None of the values below was calculated or measured; each is a machine-learned estimate of what the named method would yield. Some random noise has been added.

Within the ML-estimated HSE approximation, the Eb (neutral pair from neutral constituents, energy released on pairing) for a pair made of an O vacancy defect and Mn on the Hf site in hafnium(IV) oxide (Pca21) takes the value 4.02 eV.
Checked the ML-estimated HSE pairing energy (isolated neutral defects minus neutral pair, positive if bound) for Si substituting for W in the first coordination shell of a single N adatom in WS₂ monolayer and got about 1.31 eV.
Based on ML-estimated r²SCAN, the relaxed separation energy per unit area for the CuAu(101)-on-Ta₂C(011̄1) interface carrying H at an areal density of 11.5 nm^-2 (remark: not checked against measurements) is estimated at 1.26 J m-2.
Entry for the interface between Cu(111) and Ni₂Si(210) containing 4.8 atoms/nm² of C (remark: not checked against measurements): ML-estimated r²SCAN relaxed work of separation (impurity left on the energetically preferred surface) = 2.5 J m-2.
The ML-estimated r²SCAN number for the interfacial segregation energy of an interstitial Co atom placed at the CaSi-on-SiGe(001) interface (remark: an idealized interface) is about -0.9 eV.
The ML-estimated HSE prediction for the complex binding energy (positive = bound) for neutral defects of the bismuth-scandium pair (Bi_As–Sc_Ga) in gallium arsenide is 0.5 eV.
With ML-estimated r²SCAN, the dopant segregation energy (best interface site relative to the semiconductor interior, negative if the interface is preferred) for an extra Al atom between lattice sites sitting between the TaC (rock salt) film and the Ge(110) surface (remark: an idealized interface) is -2.7 eV.
The ML-estimated HSE value of the binding energy (positive if they attract) (between neutral defects) for the Cr_Si–Sᵢ center in zircon-type ZrSiO₄ is 1.81 eV.
ML-estimated r²SCAN best-site segregation energy (interface minus semiconductor interior) for the Al_Si substitutional defect at the interface of PtSn₄ (relaxed from COD 1522862) on Si(110) (remark: an idealized interface): about -1.8 eV.
Next is Eu on SiGe(001) with an interstitial Fe atom at the interface (remark: an idealized interface), where ML-estimated r²SCAN puts the interface segregation energy at -2.8 eV.
The ML-estimated r2SCAN+rVV10 result for the relaxed work of separation (impurity left on the energetically preferred surface) of the interface between Cr(110) and N-terminated ε-TaN-type TaN(112̄1) containing 12.9 atoms of N per square nanometre (remark: this method has passed no lab check, and failed one on pairs that react) is 1.63 J m-2.
Our ML-estimated r²SCAN estimate of the segregation energy (final minus initial energy as the dopant leaves the semiconductor interior for the best interface site) for the Ru interstitial sitting between the Na film and the Si(110) surface (remark: an idealized interface) is about -1.5 eV.
When a phosphorus–nickel defect pair (P_Ti–Ni_i) in tetragonal strontium titanium oxide (I4/mcm, no. 140) is treated with ML-estimated HSE, the pair binding energy (positive if bound) for neutral pair from neutral constituents is 1.5 eV.
With exchange and correlation described by ML-estimated HSE, the pairing energy (neutral defects, isolated defects minus complex) for a defect pair of substitutional ruthenium on the tin site and an oxygen vacancy defect in cassiterite (SnO$_2$) is 1.5 eV.
Checked the ML-estimated r²SCAN interfacial segregation energy (energy at the preferred interface site, taking the semiconductor interior as zero) for an interstitial Cr atom at the interface of Si(001) with an overlayer of BaGe (relaxed from COD 2311050) (remark: an idealized interface) and got -1.50 eV.
